{"formula": "ordered Sr2Hf3Al1.5In1.5Ga", "sg": "P31m", "xc": "ML-r2SCAN", "lowest principal unscreened plasma frequency [eV]": 1.03}
{"formula": "MgSc6O4", "sg": "P-31m", "xc": "ML-r2SCAN", "lowest principal unscreened plasma frequency [eV]": 1.78}
{"formula": "Ir2InGe", "sg": "Pmmn", "xc": "ML-r2SCAN", "lowest principal unscreened plasma frequency [eV]": 3.91}
{"formula": "Ag2Au3Mg6", "sg": "Cmmm", "xc": "ML-r2SCAN", "lowest principal unscreened plasma frequency [eV]": 6.55}
{"formula": "Ta3SAl2", "sg": "P63/mmc", "xc": "ML-r2SCAN", "lowest principal unscreened plasma frequency [eV]": 2.70}
{"formula": "CaSi3", "sg": "I4/mmm", "xc": "ML-r2SCAN", "lowest principal unscreened plasma frequency [eV]": 3.03}
{"formula": "Hf7ZrZn5Cu3", "sg": "Pmm2", "xc": "ML-r2SCAN", "lowest principal unscreened plasma frequency [eV]": 1.58}
{"formula": "CaRhGa", "sg": "P21/c", "xc": "ML-r2SCAN", "lowest principal unscreened plasma frequency [eV]": 2.34}
{"formula": "Ti2Pd5Si", "sg": "Pbam", "xc": "ML-r2SCAN", "lowest principal unscreened plasma frequency [eV]": 2.03}
{"formula": "Y3Os4Si12", "sg": "Cmce", "xc": "ML-r2SCAN", "lowest principal unscreened plasma frequency [eV]": 1.41}
{"formula": "platinum monogermanide", "sg": "P63/mmc", "xc": "ML-r2SCAN", "lowest principal unscreened plasma frequency [eV]": 6.75}
{"formula": "Mg2MnRuN4", "sg": "P-1", "xc": "ML-r2SCAN", "lowest principal unscreened plasma frequency [eV]": 0.97}
{"formula": "Cd4NiPd3", "sg": "P1", "xc": "ML-r2SCAN", "lowest principal unscreened plasma frequency [eV]": 4.99}
{"formula": "Mg2TeRh3", "sg": "P4/mmm", "xc": "ML-r2SCAN", "lowest principal unscreened plasma frequency [eV]": 3.59}
{"formula": "Sr5Pd4S", "sg": "P-4m2", "xc": "ML-r2SCAN", "lowest principal unscreened plasma frequency [eV]": 1.23}
{"formula": "Rh3PdSi2", "sg": "Pmc21", "xc": "ML-r2SCAN", "lowest principal unscreened plasma frequency [eV]": 2.55}
{"formula": "Zn3Sn", "sg": "Pmm2", "xc": "ML-r2SCAN", "lowest principal unscreened plasma frequency [eV]": 7.48}
{"formula": "LaAg2Pd", "sg": "Pmmn", "xc": "ML-r2SCAN", "lowest principal unscreened plasma frequency [eV]": 2.97}
{"formula": "ordered Hf0.25Zr0.75Al2N3", "sg": "Fmm2", "xc": "ML-r2SCAN", "lowest principal unscreened plasma frequency [eV]": 0.78}
{"formula": "Ti36CoN41", "sg": "C2/m", "xc": "ML-r2SCAN", "lowest principal unscreened plasma frequency [eV]": 2.47}
{"formula": "ordered Mg0.5Zn1.5Pt", "sg": "P6/mmm", "xc": "ML-r2SCAN", "lowest principal unscreened plasma frequency [eV]": 4.82}
{"formula": "Pt4In3Ge", "sg": "Cmmm", "xc": "ML-r2SCAN", "lowest principal unscreened plasma frequency [eV]": 4.70}
{"formula": "Ca2GaZn", "sg": "Amm2", "xc": "ML-r2SCAN", "lowest principal unscreened plasma frequency [eV]": 2.48}
{"formula": "EuBi2", "sg": "I41/amd", "xc": "ML-r²SCAN+rVV10", "lowest principal unscreened plasma frequency [eV]": 1.49}
{"formula": "Sc4Pd3In", "sg": "P4/mmm", "xc": "ML-r2SCAN", "lowest principal unscreened plasma frequency [eV]": 4.61}
{"formula": "Zr3Sn2GaZn3", "sg": "P-62m", "xc": "ML-r2SCAN", "lowest principal unscreened plasma frequency [eV]": 2.00}
{"formula": "SrCr4Fe10Ir12Pd4", "sg": "I4/mmm", "xc": "ML-r2SCAN", "lowest principal unscreened plasma frequency [eV]": 1.57}
{"formula": "Mg6In5Al", "sg": "Cmmm", "xc": "ML-r2SCAN", "lowest principal unscreened plasma frequency [eV]": 8.40}
{"formula": "La2MgAu4Sn3", "sg": "P-4m2", "xc": "ML-r2SCAN", "lowest principal unscreened plasma frequency [eV]": 3.70}
{"formula": "Ru2InS3", "sg": "I-4", "xc": "ML-r2SCAN", "lowest principal unscreened plasma frequency [eV]": 1.24}
{"formula": "YMg2AlRu", "sg": "P31m", "xc": "ML-r2SCAN", "lowest principal unscreened plasma frequency [eV]": 3.40}
{"formula": "Ba2Sr3In6", "sg": "P-6m2", "xc": "ML-r2SCAN", "lowest principal unscreened plasma frequency [eV]": 1.77}